Values estimated by a neural network.

| Crystal | Symmetry | Functional | Luminous transmittance of a 10 nm thick film [%] |
|---|---|---|---|
| monoclinic Yb5Co4Si14 | P2_1/c, no. 14 | ML-DFT (r2SCAN) | 20.9 |
| Zn7P4Y | P-3m1 | ML-DFT (r2SCAN) | 37.1 |
| Cu6InSe8 | Fm-3m | ML-DFT (r2SCAN) | 59.6 |
| orthorhombic Te3O | Cmmm, no. 65 | ML-r2SCAN+rVV10 | 35.0 |